{"formula": "ordered Na₀.₄Li₁.₆O", "sg": "C2/m", "case": "Zn-on-Li substitution (Zn_Li)", "xc": "ML-HSE", "remark": "further charges may be stable", "transition level above valence band (0/-1) [eV]": 4.99}